| compound | space group | functional | Drude plasma energy (maximum over directions) [eV] |
|---|---|---|---|
| IrSn2Ga2Zn7Er | I4/mmm, No. 139 | ML-r2SCAN | 4.9 |
| Y8SiSb3Se4 | R-3m, No. 166 | ML-r2SCAN | 4.1 |
| La3Ga3PtIn2 | C2/m | ML-r2SCAN | 2.7 |
| Ga6TiLi | P4/mmm, No. 123 | ML-r2SCAN | 5.9 |
| Rh5AuAl6 | P-3 | ML-r2SCAN | 4.9 |
| HfNi12Zn3 | P4/mmm | ML-r2SCAN | 3.8 |
| Pt8Ag3Al7Ti14 | Immm, No. 71 | ML-r2SCAN | 3.0 |
| In2ZnGa4 | C2/m, No. 12 | ML-r2SCAN | 8.7 |
| W3Y2La4C6 | P42/mnm, No. 136 | ML-r2SCAN | 2.2 |
| La2AlIr4Ga3 | P-4m2 | ML-r2SCAN | 4.1 |
| Bi2La3 | P4/mbm, No. 127 | ML-r2SCAN | 2.0 |
| RhYB2 | P222, No. 16 | ML-r2SCAN | 1.6 |
| DyCuGe | P63mc | ML-r2SCAN | 2.3 |
| SnSc | Pmma, No. 51 | ML-r2SCAN | 4.5 |
| RuCoBiB2 | I-4m2, No. 119 | ML-r2SCAN | 4.1 |
| Bi3Th5 | P63/mcm, No. 193 | ML-r2SCAN+rVV10 | 3.8 |
| CuCo2Ta | C222, No. 21 | ML-r2SCAN | 2.4 |
| C20H20Pt6O4PSe8 | P-1 | ML-r2SCAN+rVV10 | 1.7 |
| Co2Ni3La | Cmmm, No. 65 | ML-r2SCAN | 4.0 |
| Zn10Al4YCa | R-3m, No. 166 | ML-r2SCAN | 4.5 |
| Ga2AuTi | Cmcm, No. 63 | ML-r2SCAN | 3.7 |
| Ge6Ga2Al | C2/m, No. 12 | ML-r2SCAN | 3.4 |
| Co2ScYSi2 | P-3m1, No. 164 | ML-r2SCAN | 3.8 |
| ZrAlRuZn | Pmmm | ML-r2SCAN | 5.2 |
| Bi3CuPd2 | Pmm2, No. 25 | ML-r2SCAN+rVV10 | 6.1 |
| AlBaFe2 | Pmma, No. 51 | ML-r2SCAN | 3.6 |
| Co2PdZn8 | Immm | ML-r2SCAN | 4.2 |
| Pd4Cu8In3Zn9Y12 | P-4m2, No. 115 | ML-r2SCAN | 3.7 |
| Sc4AgCa5 | P4/mmm, No. 123 | ML-r2SCAN | 2.5 |
| CaNiSb2Ga4 | R-3m, No. 166 | ML-r2SCAN | 4.1 |
| CuNiSrSi2 | I-4m2, No. 119 | ML-r2SCAN | 5.7 |
| Bi2In6Cu | P-62m, No. 189 | ML-r2SCAN+rVV10 | 5.8 |